| formula | space group | method | remark | highest optical phonon frequency at Γ [cm-1] |
|---|---|---|---|---|
| tetragonal Ge8Mg16P32SiSn7 | I-4, No. 82 | ML-r2SCAN+rVV10 | without LO-TO splitting | 418 |
| tetragonal In2S2Te | I41md, No. 109 | ML-r2SCAN+rVV10 | without LO-TO splitting | 339 |
| orthorhombic GaInO5Sr2 | Cmc21, No. 36 | ML-DFT (r2SCAN) | without LO-TO splitting | 658 |
| CdNi4Bi8S17 | P-3m1 | ML-DFT (r2SCAN) | without LO-TO splitting | 312 |
| La2SeS2 | R-3m | ML-r2SCAN+rVV10 | without LO-TO splitting | 254 |
| orthorhombic bismuth chromite | Pna21, No. 33 | ML-DFT (r2SCAN) | without LO-TO splitting | 677 |
| monoclinic O6ThZr2 | C2/c, No. 15 | ML-hybrid DFT (HSE06) | without LO-TO splitting | 733 |
| monoclinic Ba2CaI13Rb7 | Cc, No. 9 | ML-r2SCAN+rVV10 | without LO-TO splitting | 149 |
| orthorhombic Ba6S5Si2Te5 | Pnma, No. 62 | ML-r2SCAN+rVV10 | without LO-TO splitting | 524 |
| monoclinic dilithium molybdate | C2, No. 5 | ML-r2SCANh | without LO-TO splitting | 919 |
| orthorhombic CoFe2Te3 | Imm2, No. 44 | ML-r2SCANh | without LO-TO splitting | 237 |
| Ag2Sn | P63/mmc | ML-DFT (r2SCAN) | without LO-TO splitting | 154 |
| tetragonal Ca2O6ScU | P42/m, No. 84 | ML-r2SCAN+U | without LO-TO splitting | 736 |
| rhombohedral K3N6NpTh2 | R3m, No. 160 | ML-DFT (r2SCAN) | without LO-TO splitting | 633 |
| tetragonal Ni5VZn4 | P4/mmm, No. 123 | ML-DFT (r2SCAN) | without LO-TO splitting | 297 |
| La4Ag4Te4SO3 | C2/c | ML-DFT (r2SCAN) | without LO-TO splitting | 413 |